A fitted model's guesses for real and hypothetical materials:

ML-r²SCAN run on largely disordered Hf3Zn on an a-Al2O3 substrate, with 7 interfacial O atoms per nm² (remark: a learned potential made the glass) finished: work of separation with slabs frozen at the interface geometry = 2.93 J/m^2
ML-r²SCAN run on melt-quenched amorphous In2O3-SnO2-TiO2 (38.9 mol% In2O3 and 13.9 mol% TiO2, balance SnO2) (remark: a learned potential made the glass) finished: static relative permittivity = 16.6